{"compound": "CaCu2GeO4", "space_group": "I-42m", "system": "O vacancy defect, under the most favorable growth conditions for the defect", "method": "ML-r2SCAN with HSE06 band edges", "remark": "further charges may be stable", "defect formation energy at mid-gap [eV]": 1.4}
{"compound": "Bi2Cd7", "space_group": "R-3m", "system": "(0001) face", "method": "ML-r²SCAN", "WF [eV]": 4.0}